Machine-learning estimates, not calculations

1. rock-salt magnesia, Be hopping between interstitial positions, q=0: ML-estimated HSE migration barrier 1.77 eV
2. ZnO (P63mc), Sr migration by the vacancy mechanism, wurtzite, on Zn's site, paired with a vacancy of Zn, charge -2: surrogate r²SCAN migration barrier 1.44 eV
3. rutile germanium oxide, W hopping between interstitial positions, q=+4: surrogate r²SCAN migration barrier 2.09 eV
4. fluorite-type cobalt disilicide, vacancy-mediated F diffusion on the Si sublattice: ML-r²SCAN migration barrier 1.71 eV
5. bixbyite indium sesquioxide, Pd hopping between interstitial positions, q=+3: estimated r²SCAN migration barrier 1.31 eV
6. hcp titanium, vacancy-mediated S diffusion on the Ti sublattice: ML-r²SCAN migration barrier 1.16 eV
7. InGaAs2 (P-4m2), Cd migration by the interstitial mechanism, ordered zinc-blende, charge +2: ML-estimated HSE migration barrier 0.7 eV
8. 3C-silicon carbide, vacancy-mediated I diffusion on the Si sublattice, q=-2: surrogate r²SCAN migration barrier 4.21 eV